# Output of a DFT surrogate for possibly hypothetical materials (not calculations)

| formula | space group | case | method | remark | result |
|---|---|---|---|---|---|
| Cr6Si4WAu3 | C222 | - | ML-r2SCAN | - | estimated band gap 0.00 eV |
| CrCu–a-ZrO2 interface | - | - | ML-r2SCAN | a learned potential made the glass | unrelaxed work of separation 1.65 J/m² |
| MgSiBAu | R-3, rhombohedral | - | ML-r2SCAN | without LO-TO splitting | top optical phonon 730 cm-1 |
| amorphous Zr0.8Si0.2O2 on monolayer WS2 | - | - | ML-r2SCAN with hybrid band edges | a learned potential made the glass; this method failed a lab check | electron barrier 1.51 eV |
| Pnnm CaCl2(010) on P63/mmc Zr2InN(0001) | - | - | ML-r2SCAN+rVV10 | this method failed a lab check | work of separation 1.18 J/m² |
| NbC(100) contact to monolayer phosphorene | - | - | ML-r2SCAN+rVV10 | - | unrelaxed work of separation 0.92 J/m² |
| InAl2As3 | Cc | Sn on In's site | ML-r2SCAN+rVV10 with HSE06 band edges | further charges may be stable | transition level above valence band (0/-1) 1.93 eV |
| a-Y0.9Sc0.1O1.5 in contact with GaN | - | - | ML-r2SCAN with hybrid band edges | a learned potential made the glass; this method failed a lab check | electron barrier 1.38 eV |